# ML estimates for real and hypothetical materials

- tungsten disulphide [#160], Nb<sub>W</sub>: ML-r2SCAN+rVV10 with HSE06 band edges (remark: further charges may be stable) transition level above valence band (0/-1) 0.1 eV
- KTeSe3 [P21/c], N on Se's site: ML-r2SCAN+rVV10 with HSE06 band edges (remark: further charges may be stable) transition level above valence band (0/-1) 0.2 eV
- In4As3P [P-43m], Se on P's site: ML-HSE (remark: further charges may be stable) transition level above valence band (0/-1) 1.2 eV
- AgMg2AlSe4 [P3], As on Se's site: ML-r2SCAN+rVV10 with HSE06 band edges (remark: further charges may be stable) transition level above valence band (0/-1) 1.3 eV